Formula & Symmetry & Functional & Bulk modulus B$_{0}$ [GPa] \\
\hline
AgSn$_{3}$Te$_{4}$ & P2/c & ML-r2SCAN+rVV10 & 50.3 \\
ScTa3N6 & F-43m & ML-DFT-r2SCAN & 235 \\
Ba$_{3}$Sr$_{6}$Co$_{2}$Ge$_{5}$ & P2$_{1}$/m & ML-DFT-r2SCAN & 29.4 \\
MgGe$_{3}$P$_{2}$ & I-4m2 & ML-DFT-r2SCAN & 69 \\
CsAl$_{7}$Cr$_{7}$GeSb$_{8}$O$_{48}$ & C2 & ML-r2SCAN+U & 131 \\
Co$_{2}$Ir$_{3}$Pt$_{2}$ & I4/mmm & ML-DFT-r2SCAN & 282 \\
Cu8PtTe4S3 & R-3m & ML-DFT-r2SCAN & 72 \\
KRb2Hf2Cd2F15 & P3m1 & ML-DFT-r2SCAN & 43.2 \\
Sr$_{3}$Pt & Pnma & ML-DFT-r2SCAN & 22.5 \\
Hf$_{3}$Ru$_{2}$Zn & P4/mmm & ML-DFT-r2SCAN & 172 \\
Sr3BaMg2 & P4/mmm & ML-DFT-r2SCAN & 15.2 \\
Y2HfFe2C2 & P-3m1 & ML-DFT-r2SCAN & 109 \\